Surrogate-model predictions

ML-HSE06 predicts that the Ge_In-Te_O pair in bixbyite In2O3 [Ia-3] (remark: shallow levels aren't counted) has a CBM-referenced depth of ε(+5/+3) of 2.08 eV. surrogate HSE06 gives the Sb-on-Zr substitution paired with a single Sb atom replacing Zr at nearest-neighbour distance in HfZrO4 [Pc] (an ordered alloy) (remark: shallow levels aren't counted) a E(-2/-3) − E_VBM of 5.4 eV.